| Crystal | Symmetry | Theory | Reflectance in the transparent region below the gap |
|---|---|---|---|
| Ba₂CrNbO₆ | P6₃/mmc | ML-r2SCAN+U and PBEsol+U | 0.173 |
| GeNbF₇ | P2₁/m | ML-DFT-HSE06 | 0.0593 |
| YFe₄CoSn₂Rh₈O₂₂ | Fm3̄m | ML-DFT-HSE06 | 0.191 |
| Ga₄B₆Se₁₀S₅ | P6₃ | ML-DFT-HSE06 | 0.163 |
| magnesium tungstate | P2/c | ML-DFT-HSE06 | 0.107 |
| PbZrO₄ | I4₁/a | ML-DFT-r2SCAN | 0.178 |
| Na₃MoO₃Br₃ | R3 | ML-DFT-HSE06 | 0.0681 |
| CeNiBi | F-43m | ML-DFT-HSE06 | 0.400 |